Values estimated by a neural network (not calculations)

| compound | method | remark | elastic modulus (E) [GPa] |
|---|---|---|---|
| 47.4WO3·37.9SiO2·5.3In2O3·9.5ZnO glass | ML-r²SCAN+rVV10 | a learned potential made the glass | 44.3 |
| 43.3TiO2·29.3TeO2·14La2O3·13.4Bi2O3 glass | ML-r²SCAN+rVV10 | a learned potential made the glass | 65 |
| glassy Cu39Y28Zr20Fe13 | ML-r2SCAN meta-GGA | a learned potential made the glass; the modulus is about 15% above a fully relaxed glass's | 57 |
| amorphous Te54Zr34Ta12 oxide | ML-r²SCAN+rVV10 | a learned potential made the glass | 64 |
| amorphous Hf83Zr12Y5 oxide | ML-r²SCAN+rVV10 | a learned potential made the glass | 148 |
| amorphous Fe46Ni39Si15 | ML-r2SCAN meta-GGA | a learned potential made the glass; the modulus is about 15% above a fully relaxed glass's | 142 |
| glassy Zr72Cu19Ta9 | ML-r2SCAN meta-GGA | a learned potential made the glass; the modulus is about 15% above a fully relaxed glass's | 69 |
| 56SnO2·24GeO2·20MgO glass | ML-r²SCAN+rVV10 | a learned potential made the glass | 114 |